Surrogate-model predictions

Compound; Symmetry; System; Theory; Remark; Result
4H-silicon carbide; -; pair made of interstitial C and an interstitial vanadium atom; ML-estimated HSE06; shallow levels aren't counted; (-1/0) CTL above the VBM 2.68 eV
alpha-aluminum oxide; R3̄c, #167; Fe–N complex (Fe(Al)–N(O)); estimated HSE06; shallow levels aren't counted; (+3/+4) CTL above the VBM 0.32 eV
hexagonal lanthana; -; W–Na complex (W(La)–Naᵢ); estimated HSE06; shallow levels aren't counted; (-2/-1) CTL above the VBM 4.62 eV
m-zirconium dioxide; -; La–C complex (La(Zr)–Cᵢ); surrogate HSE06; shallow levels aren't counted; (-2/-1) CTL above the VBM 3.81 eV
C; Fd-3m; interstitial Cl next to interstitial N; ML-predicted HSE06; shallow levels aren't counted; (-1/0) CTL above the VBM 4.75 eV
monoclinic hafnia; -; Ag–Cu complex (Ag(Hf)–Cuᵢ); estimated HSE06; shallow levels aren't counted; (-2/-1) CTL above the VBM 3.34 eV
rutile germania; -; Al–Ca complex (Al(Ge)–Ca(Ge)); ML-predicted HSE06; shallow levels aren't counted; (-3/-2) CTL above the VBM 1.98 eV
magnesium oxide; Fm3̄m, #225; pair made of an O vacancy defect and an interstitial vanadium atom; estimated HSE06; shallow levels aren't counted; (-1/0) CTL above the VBM 6.41 eV
β-Si3N4; P63/m; Ca on Si's site next to Sc on Si's site; ML-estimated HSE06; shallow levels aren't counted; (-3/-2) CTL above the VBM 2.62 eV
h-BN; P63/mmc; interstitial C next to interstitial Li; ML-HSE06; shallow levels aren't counted; (-1/0) CTL above the VBM 2.85 eV
α-quartz SiO2; P3221; vacancy of O next to interstitial Cr; ML-predicted HSE06; shallow levels aren't counted; (+2/+4) CTL above the VBM 0.64 eV
wurtzite beryllium oxide; -; Fe–Sr complex (Fe(Be)–Sr(Be)); ML-estimated HSE06; shallow levels aren't counted; (0/+1) CTL above the VBM 3.54 eV